Surrogate-model predictions

| Crystal | Theory | Remark | Result |
|---|---|---|---|
| I4/mmm La2O2Te(103)/R-3 In6WO12(11-20) | ML-estimated r2SCAN+rVV10 | - | work of separation per unit area 1.31 J/m^2 |
| P6/mmm TaB2(0001)/I4/mmm TiAl3(001) | ML-estimated r2SCAN+rVV10 | - | work of separation per unit area 5.07 J/m^2 |
| P-3m1 Sb2Te(0001)/Pm-3m VRh3(110) | ML-estimated r2SCAN+rVV10 | - | work of separation per unit area 2.55 J/m^2 |
| I4_1md NbP(001)/Fm-3m LiCl(100) | ML-estimated r2SCAN+rVV10 | this method failed a lab check: work of separation | work of separation per unit area 0.77 J/m^2 |
| I4_1/amd ThSiO4(110)/I4_1/a ZrGeO4(001) | ML-estimated r2SCAN+rVV10 | - | work of separation per unit area 1.46 J/m^2 |
| Pm-3m TmMg(110) on Fd-3m HfMo2(111) | ML-estimated r2SCAN+rVV10 | - | work of separation per unit area 3.52 J/m^2 |
| Fm-3m Cu(111)/Fm-3m Pt(110) | ML-estimated r2SCAN+rVV10 | - | work of separation per unit area 3.91 J/m^2 |
| P6_3/mmc Hf(0001)/Pnma NiSi(001) | ML-estimated r2SCAN+rVV10 | - | work of separation per unit area 4.63 J/m^2 |
| P6/mmm TiB2(10-11)/Fd-3m ZnGa2O4(110) | ML-estimated r2SCAN+rVV10 | this method failed a lab check: work of separation | work of separation per unit area 1.89 J/m^2 |
| F-43m ScPtSb(110) on Cc Ga2Se3(010) | ML-estimated r2SCAN+rVV10 | - | work of separation per unit area 1.15 J/m^2 |
| Pnma SrRuO3(010) on P42/mnm SnO2(100) | ML-estimated r2SCAN+rVV10 | this method failed a lab check: work of separation | work of separation per unit area 1.13 J/m^2 |
| I4/mmm Pt2Si(112) on P42/mnm GeO2(110) | ML-estimated r2SCAN+rVV10 | this method failed a lab check: work of separation | work of separation per unit area 0.88 J/m^2 |
| Fm-3m YSe(100)/Pm-3m KMgF3(100) | ML-estimated r2SCAN+rVV10 | this method failed a lab check: work of separation | work of separation per unit area 0.51 J/m^2 |
| Immm Ti3B4(001)/Fm-3m BaTe(100) | ML-estimated r2SCAN+rVV10 | this method failed a lab check: work of separation | work of separation per unit area 0.91 J/m^2 |
| Pm-3m TbZn(100)/Pm-3n Nb3Au(100) | ML-estimated r2SCAN+rVV10 | - | work of separation per unit area 3.6 J/m^2 |
| P6_3/mmc Ru(10-11)/Cmcm BaPdS2(010) | ML-estimated r2SCAN+rVV10 | this method failed a lab check: work of separation | work of separation per unit area 2.13 J/m^2 |
| Tl(0001) on top of β-silicon nitride-type Si3N4(0001) | ML-estimated r2SCAN+rVV10 | this method failed its lab check | interface separation energy 0.75 J/m^2 |
| Fm-3m Cu(110) on Cmc21 BaMgF4(010) | ML-estimated r2SCAN+rVV10 | this method failed a lab check: work of separation | work of separation per unit area 0.48 J/m^2 |
| Fm-3m CoSi2(110) on P-31m BaSb2O6(10-12) | ML-estimated r2SCAN+rVV10 | this method failed a lab check: work of separation | work of separation per unit area 1.85 J/m^2 |
| I4/mmm Sr2TiO4(001) on P-3m1 Pr2O2S(01-11) | ML-estimated r2SCAN+rVV10 | - | work of separation per unit area 0.99 J/m^2 |
| P6_3/mmc Ta2AlC(0001)/R-3m MgCN2(01-12) | ML-estimated r2SCAN+rVV10 | this method failed a lab check: work of separation | work of separation per unit area 1.53 J/m^2 |
| Pnma YFeO3(110)/Pnnm RuAs2(010) | ML-estimated r2SCAN+rVV10 | - | work of separation per unit area 1.28 J/m^2 |
| Fm-3m Ag(100)/I4_1/amd BaCu2O2(101) | ML-estimated r2SCAN+rVV10 | this method failed a lab check: work of separation | work of separation per unit area 0.73 J/m^2 |
| P63/mmc Co(0001) on Pnma NiGe(001) | ML-estimated r2SCAN+rVV10 | - | work of separation per unit area 2.97 J/m^2 |